props['R3m Li3B6BrO10']['ML-estimated cell parameter a'] = '9.58 Å'
props['Lu4PtP (F-43m, #216)']['ML-estimated cell parameter a'] = '12.10 Å'